Estimated by a model fitted to DFT

[ML-estimated r²SCAN+rVV10] NbC(100) [Fm-3m]/HoRh(100) [Pm-3m] junction: interface separation energy = 3.19 J m⁻²